Rough figures, taken from calculations and perturbed at random

Crystal  Case  Theory  E_b for (Al_Hf-Zr_Hf)⁰ from Al_Hf⁰ + Zr_Hf⁰ (positive = bound) [eV]
ferroelectric orthorhombic HfO₂  Al–Zr defect pair (Al_Hf–Zr_Hf)  approximate DFT-HSE06  -0.07